Rough figures, taken from calculations and perturbed at random

According to approximate HSE06, Al on Si's site next to N on O's site in alpha-quartz SiO2 (space group P3221) has a transition level above valence band (-1/-2) of 6.03 eV.